Estimated by a model fitted to DFT

Calculations on Au on Si's site next to O on C's site in 4H-SiC with ML-HSE06 yield a binding energy of the pair in charge state 0 of 3.53 eV.